Please note that all values here are machine-learned estimates of the indicated method's results, not actual calculations or measurements. Some random noise has been added.

Next is the Al(001)/B-terminated AlB2(0001) (aluminium diboride type) interface with H at 0.45 monolayer coverage (remark: not checked against measurements), where ML-predicted DFT (r2SCAN) puts the interfacial work of separation at 1.53 J/m^2.
Q: What is the ML-predicted hybrid DFT (HSE06) binding energy (positive if they attract) (between neutral defects) for Ag on Ca's site next to Te on F's site in CaF2 (Fm-3m)? A: about 3.18 eV.
Property: binding energy of the added interstitial; system: the vacancy-centred Be3V cluster in diamond-cubic germanium with interstitial Ta attached (remark: all defects neutral); ML-predicted hybrid DFT (HSE06) value: 2.6 eV.
In ML-predicted r²SCAN+rVV10, the separation energy per unit area (after relaxation, impurity kept on the side that minimizes the energy) associated with a layer of Rh(001) on a substrate of ScPO4(100) (zircon type) with H at a dose of 6.1e14 cm^-2 sandwiched between them (remark: this method failed a lab check: a work of adhesion's change between two substrates) is 0.8 J/m^2.
For a nearest-neighbor Mg_Ge–Ni_i pair in diamond-cubic Ge, we find the ML-predicted hybrid DFT (HSE06) binding energy of the complex for neutral pair from neutral constituents (positive means attraction) to be 1.6 eV.
The table lists the ML-predicted hybrid DFT (HSE06) binding energy (positive if they attract) (between neutral defects) for In on Si's site next to Mg on Si's site in diamond cubic Si (Fd-3m) as 1.05 eV.
The predicted interface segregation energy (referenced to the dopant inside the semiconductor, negative if the best interface site attracts it) for a single B atom replacing Ge at the amorphous Lu0.8Nb0.2O1.7/Ge(100) interface (remark: an idealized interface; a learned potential made the glass), using ML-predicted DFT (r2SCAN), is about -1.3 eV.
If you need the work of separation after relaxation for the interface between Cr(110) and ZrO2(111) (baddeleyite structure) containing B at an areal density of 12.1 nm^-2 (remark: not checked against measurements), ML-predicted DFT (r2SCAN) gives 1.28 J/m^2.
